AuRu₂HgIn₂ (#156)
functional: ML-r2SCAN
transverse sound speed: 1.7 km/s